Surrogate-model predictions

wurtzite GaN, P atom at an interstitial site, q = +1 / surrogate r2SCAN / migration barrier 1.3 eV
TiO2 [P42/mnm], interstitially diffusing Ge, q = 0, rutile / surrogate r2SCAN / rate-limiting migration barrier 0.86 eV
Ga2O3 [C2/m], Se migration by the vacancy mechanism, β-phase, on O's site, paired with a vacancy of O, charge 0 / estimated r2SCAN / energy barrier for diffusion (excluding formation) 3.66 eV
diamond, +1 state of Ga on C moving with a neighbouring V_C / surrogate r2SCAN / energy barrier for diffusion (excluding formation) 9.38 eV
SiGe, Co_int(+3), ordered zinc-blende / ML-estimated HSE06 / long-range migration barrier 1.09 eV
garnet Y3Al5O12, Hf interstitial in charge state +4 / ML-predicted HSE06 / activation energy for migration 1.81 eV
YOF, interstitially diffusing Hf, q = +1, rhombohedral / surrogate r2SCAN / rate-limiting migration barrier 1.92 eV
GaSb [F-43m], Pd migration by the interstitial mechanism, zinc-blende, charge +2 / surrogate HSE06 / migration enthalpy 0.59 eV
Si3N4 [P63/m], Sn(i) with charge +4, β-phase / estimated r2SCAN / hopping barrier for long-range diffusion 0.55 eV
GeO2, W interstitial, q = +3, α-quartz / ML-predicted HSE06 / hopping barrier for long-range diffusion 1.42 eV
BeO, As in interstitial configuration in charge state 0, wurtzite / ML-predicted r2SCAN / migration barrier 1.15 eV
WSe2 [P63/mmc], As interstitial in charge state +1, bulk 2H / ML-r2SCAN / rate-limiting migration barrier 1.02 eV